Estimates, from a fitted model

Columns: ML-estimated bulk modulus [GPa]; ML-estimated T_m [K]; ML-estimated heat conductivity [W/mK]; ML-estimated enthalpy of formation [eV/atom]; ML-estimated Debye temperature [K]
Ba0.01Eu0.99O: 110 2423 2.58 -3.16 346
YHf2Al7Cu: 100 1617 24.3 -0.47 430
MgAg4Hg2S5: 53 1023 0.308 -0.38 171
CrIrNi: 240 1803 32.1 -0.09 423
WO2.39F0.61: 120 1448 12.6 -2.27 321
Ir0.5Re0.5: 370 3032 76 -0.29 445
MgSn2P3: 55 1033 3.63 -0.33 310
VSO2F7: 11 310 1.16 -2.24 219
K2TiAg3Cl9: 19 609 0.353 -1.46 160
Cr0.768Zr0.032B1.92Ce0.08: 230 2447 28.2 -0.49 901
Rh<sub>3</sub>Yb: 180 1782 33.4 -0.47 274
SrSe2: 47 1363 1.75 -1.54 232
Ag<sub>3</sub>ClF<sub>2</sub> (P2<sub>1</sub>/c, #14): 56 724 0.77 -0.93 162
ReClO: 31 1006 4.61 -1.13 194
Cr0.16Sc0.84F3: 72 1648 4.43 -4.02 478
Ca<sub>0.1536</sub>Cu<sub>1.7664</sub>O<sub>0.9</sub>N<sub>0.18</sub>: 100 1297 1.57 -0.66 255
Sm<sub>2</sub>Zr<sub>2</sub>S<sub>7</sub>: 80 1746 1.06 -2.08 314
Sr<sub>2</sub>CaGa<sub>2</sub>Cu<sub>2</sub>O<sub>8</sub>: 110 1767 3.06 -2.30 441
MgH2WO5: 56 981 2.45 -2.04 373
AlTlTe<sub>2</sub> (R-3m, #166): 23 1127 0.59 -0.52 150
Gd<sub>2</sub>B<sub>6</sub>P<sub>4</sub>Au: 130 1760 9.1 -0.64 450
Mn<sub>4</sub>Si<sub>60</sub>: 100 1262 19.7 -0.01 594
CaBr: 28 1242 16.6 -1.89 220
LaAlH<sub>6</sub>: 57 1039 4.21 -0.34 493